Tm2Cu3Ag3I6Br6 (space group P-1), (100) surface by ML-r2SCAN (remark: 4f levels left out) → estimated surface gap 1.97 eV